Estimates for ideal, clean interfaces

Within ML-predicted r2SCAN+rVV10, LaGaO3(100) (orthorhombic perovskite structure) with a W(110) overlayer (remark: this method failed a lab check: a work of adhesion's change between two substrates) is found to have a work of separation of 2.39 J/m2.